ML-r2SCAN+rVV10 with HSE06 band edges predicts that hexagonal Mg (0001)/tetragonal Ba2ZrO4 (001) (remark: this method failed a lab check) has a ΦBn of 0.71 eV.
ML-r2SCAN+rVV10 with HSE06 band edges gives tetragonal Ta2Ni (110)/cubic BeS (110) (remark: this method failed a lab check) a ΦBn of 1.39 eV.
ML-r2SCAN+rVV10 with HSE06 band edges gives cubic YbHg (100)/tetragonal PtS (101) (remark: this method failed a lab check) a ΦBn of 0.67 eV.
ML-r2SCAN+rVV10 with HSE06 band edges gives orthorhombic Cu2SnTe3 (010)/cubic ThO2 (111) (remark: this method failed a lab check) a ΦBn of 3.08 eV.
ML-r2SCAN+rVV10 with HSE06 band edges gives orthorhombic NiSb2 (110)/orthorhombic SiB3 (010) (remark: this method failed a lab check) a ΦBn of 0.84 eV.
ML-r2SCAN+rVV10 with HSE06 band edges gives tetragonal TiAl (110)/monoclinic YNbO4 (010) (remark: this method failed a lab check) a ΦBn of 0.65 eV.
ML-r2SCAN+rVV10 with HSE06 band edges gives hexagonal Mn5Ge3 (0001)/cubic CdF2 (111), coincidence cell 2 (remark: this method failed a lab check) a ΦBn of 0.24 eV.
ML-r2SCAN+rVV10 with HSE06 band edges predicts that tetragonal CuAl2 (110)/cubic NbFeSb (110) (remark: this method failed a lab check) has a ΦBn of 0.45 eV.
ML-r2SCAN+rVV10 with HSE06 band edges predicts that Pnnm PtGe2(110) on Fm-3m BaSe(100) (remark: this method failed a lab check) has a ΦBn of 0.96 eV.
ML-r2SCAN+rVV10 with HSE06 band edges gives cubic DyH2 (110)/cubic C (100) (remark: this method failed a lab check; 4f levels left out) a ΦBn of 4.14 eV.
ML-r2SCAN+rVV10 with HSE06 band edges predicts that cubic LaMg2 (100)/cubic AgSbF6 (100) (remark: this method failed a lab check) has a ΦBn of -0.17 eV.
ML-r2SCAN+rVV10 with HSE06 band edges predicts that rhombohedral LiPb (11-20)/cubic C (100), coincidence cell 3 (remark: this method failed a lab check) has a ΦBn of 4.41 eV.